Within ML-r2SCAN+rVV10 with HSE06 band edges, FeS2(100) covered by Pd(100) (remark: this method failed a lab check) is found to have an electron barrier of 0.58 eV. Within ML-r2SCAN+rVV10 with HSE06 band edges, CaS(100) covered by Nb3Si2(100) (remark: this method failed a lab check) is found to have an electron barrier of 0.53 eV. Within ML-r2SCAN+rVV10 with HSE06 band edges, SrZnO2(001) covered by Cr(111) (remark: this method failed a lab check) is found to have an electron barrier of 0.57 eV. AlNbO4(001) covered by LaGa2(10-11) was studied in ML-r2SCAN+rVV10 with HSE06 band edges (remark: this method failed a lab check), where its electron barrier equals 0.38 eV. Within ML-r2SCAN+rVV10 with HSE06 band edges, TiO2(112) [I41/amd] covered by NiAl(110) (remark: this method failed a lab check) is found to have an electron barrier of 0.21 eV. LaFeO3(100) covered by YCu5(0001) was studied in ML-r2SCAN+rVV10 with HSE06 band edges (remark: this method failed a lab check), where its electron barrier equals 1.04 eV. Within ML-r2SCAN+rVV10 with HSE06 band edges, B6As(0001) covered by TiO(20-1) (remark: this method failed a lab check) is found to have an electron barrier of 1.25 eV. P63/mmc Re(0001) on Fd-3m Ge(100) was studied in ML-r2SCAN+rVV10 with HSE06 band edges (remark: this method failed a lab check), where its electron barrier equals 0.63 eV. BeS(110) covered by Ba3SnO(100) was studied in ML-r2SCAN+rVV10 with HSE06 band edges (remark: this method failed a lab check), where its electron barrier equals 0.77 eV. rhombohedral Al2O3(01-12) covered by CoSn2(110) was studied in ML-r2SCAN+rVV10 with HSE06 band edges (remark: this method failed a lab check), where its electron barrier equals 3.91 eV. I4/mcm Hf2Ge(101) on P63mc ZnS(0001)A [4H polytype] was studied in ML-r2SCAN+rVV10 with HSE06 band edges (remark: this method failed a lab check), where its electron barrier equals 1.33 eV. Within ML-r2SCAN+rVV10 with HSE06 band edges, Pm-3m YAg(100) on 6H SiC(10-10) (remark: this method failed a lab check) is found to have an electron barrier of 1.51 eV.